Approximate values from a learned model for real and hypothetical materials

Task: estimate the ML-r²SCAN+U result for MgGa₂Cu₃C₆O₁₈ in Pmm2.
Answer: shear modulus 44.2 GPa